Values estimated by a neural network for materials that may not exist

formula  symmetry  method  remark  result
melt-quenched amorphous Ta16.6Zr10In4.7O68.7  -  ML-r2SCAN+rVV10  a learned potential made the glass  bond length (mean) 2.060 Å
orthorhombic Nd2Zn5Ir intermetallic  Cmcm  ML-r²SCAN  -  reflectance at the dip 47.2 %
tetragonal MgHg2ZnTe4 (magnesium mercury zinc telluride)  I-4  ML-DD-r2SCANH with spin-orbit coupling  -  difference between the lowest direct and fundamental band gaps (E_dir − E_g) in DD-r2SCANH 0.000 eV
monoclinic NaH2I3  C2/c  ML-r2SCAN+rVV10  -  E_coh 2.16 eV per atom